Estimates, from a fitted model

# ML-estimated Debye characteristic temperature [K]; ML-estimated atomic volume Ω [Å³]; ML-estimated enthalpy of formation [eV/atom]; ML-estimated bulk modulus [GPa]
C3Re2Ge3: 433, 12.4, 0.15, 207
LaAg0.87As2Au0.13: 276, 23, -0.90, 82
Ni2.69Co0.62Ge0.9Si0.1: 434, 11.4, -0.28, 193
FeSiPt (Pnma): 307, 13.3, -0.49, 191
Fe0.1Ni1.9: 465, 11.0, -0.03, 192
Na2Ta2Ti2O: 270, 17.6, -0.68, 86
CrNi2Sb: 260, 13.7, -0.24, 142
V0.96Ta0.04: 363, 14.0, -0.06, 167
TmWN2: 440, 11.7, -1.23, 262
CuGe2Pb: 200, 21, 0.06, 70
GeAsRh: 362, 16.4, -0.46, 151
Fe2O0.052N0.598C0.27: 447, 10.0, -0.06, 185
TmAl3Ni0.3Pd1.7: 371, 16.9, -0.84, 126
EuCa2P2: 313, 27, -1.39, 45.8
ScNi3B2: 586, 10.5, -0.55, 199
BaPtSb3: 216, 28, -0.77, 72
RbZnInSe3: 175, 30, -1.00, 24.6
Nb0.93Ag0.07: 279, 17.9, 0.01, 182
Zn0.3Cd0.7Se: 204, 26, -0.76, 56
Zr3In4Ni4: 318, 17.5, -0.52, 126
V0.11Nb0.89 (Im-3m): 270, 17.7, -0.03, 166
Li2AsAu: 240, 15.8, -0.57, 58
DyV2Ga4: 392, 16.4, -0.42, 109
Tb2SbO2: 242, 19.7, -2.90, 75
CeCo2Ge2C: 383, 14.7, -0.49, 145
Dy2Zr2O7 (Fd-3m): 515, 13.1, -3.84, 169
SrRu2: 217, 19.2, 0.11, 121
Zn2Se2N: 262, 19.5, -0.35, 59
Cs2Zn3Hg12O18 (P6/mmm): 168, 17.0, -0.77, 64
Ta0.97Zr0.03: 258, 18.2, -0.03, 197
In2Ag2S3O: 203, 21, -0.68, 53
Li2Yb7In2Sb8: 186, 27, -0.90, 49.7